Throughout this document, values are a machine-learned model's estimates of what the named functional would produce, not calculations or measurements. Some random noise has been added.

For an interface holding a sheet density of 1.2e15 H atoms per cm² between Sb(0001) and Sr-ended cubic perovskite-type SrMoO3(001) (remark: this method has passed no lab check, and failed one on pairs that react), we find the ML-r2SCAN+rVV10 work of separation (relaxed separated slabs minus the joined interface, per unit area, with the impurity on its preferred side) to be 0.3 J/m².
Property: bulk-to-interface segregation energy; system: Sn on a host lattice site at an interface site in the amorphous Tm0.9Zn0.1O1.45/Ge(001) stack (remark: an idealized interface; a learned potential made the glass); ML-r2SCAN value: -0.3 eV.
The dopant segregation energy (best interface site relative to the semiconductor interior, negative if the interface is preferred) for an interstitial Ag atom at the interface of YSb on Ge(001) (remark: an idealized interface), according to ML-r2SCAN, is -1.91 eV.
The short answer is that the ML-r2SCAN work of adhesion (energy per area to part the interface into relaxed surfaces, leaving the impurity where the energy is lower) for the Ru(0001)/zircon-type YVO4(100) boundary decorated with 1/4 ML of B (remark: not checked against measurements) is 0.9 J/m2.
For a substitutional P atom where Er2Pt meets Si(001) (remark: an idealized interface), the bulk-to-interface transfer energy (dopant energy at the best interface site minus that in the semiconductor) expected from ML-r2SCAN is about -1.38 eV.
